Calculated results with some random noise added

Within approximate HSE06, a vanadium-on-Si substitution complexed with antisite Si on the C sublattice in 4H-SiC is found to have a (+2/+1) defect level below the bottom of the conduction band of 2.36 eV.